Compound; Space group; Functional; Predicted derivative of the smallest direct gap with respect to ln V [eV]
CsSiHg2I7; P-4m2; ML-r2SCAN+rVV10; 1.78
Cs2MoBr6; Fm-3m; ML-r2SCAN+U+rVV10; 1.08
Sr3CaIrO6; R-3c; ML-r2SCAN+U; 1.07
Sr3Sn4PbO12; R-3; ML-r²SCAN; -5.91